Surrogate-model predictions

Crystal	Symmetry	Case	Method	Remark	Result
ZnTe (zinc telluride)	-	H hopping between interstitial positions, -1 charge state	surrogate r2SCAN meta-GGA	-	migration barrier 0.87 eV
zinc-blende gallium arsenide	No. 216	complex of bromine at the arsenic position and bromine at the arsenic position	ML-estimated HSE06 hybrid DFT	shallow levels aren't counted	transition level above valence band (+2/0) 1.02 eV
β-trisilicon tetranitride	-	Fe hopping between interstitial positions, +2 charge state	ML-predicted r2SCAN meta-GGA	-	migration barrier 0.29 eV
α-SnO	P4/nmm	B on Sn's site next to Ga on Sn's site	estimated HSE06 hybrid DFT	shallow levels aren't counted	transition level above valence band (+1/0) 0.07 eV
InP (indium monophosphide)	-	vacancy–Cr complex (V_P–Crᵢ)	surrogate HSE06 hybrid DFT	-	binding energy (positive if they attract) (v_P(+1) + Cr_i(0) → v_P–Cr_i(+1)) 1.39 eV
2H-moly disulfide	-	Y–N complex (Y_Mo–Nᵢ)	ML-predicted HSE06 hybrid DFT	-	binding energy (positive if they attract) (between neutral defects) 1.64 eV
monoclinic zirconium(IV) oxide	P2₁/c	Ge–Zn complex (Ge_Zr–Zn_Zr)	estimated HSE06 hybrid DFT	-	binding energy (positive if they attract) (Ge_Zr(0) + Zn_Zr(0) → Ge_Zr–Zn_Zr(0)) 0.66 eV
diamond-cubic Ge	Fd-3m	interstitial Be next to interstitial O	surrogate HSE06 hybrid DFT	-	binding energy (positive if they attract) (Fermi level at the conduction band's bottom) 0.67 eV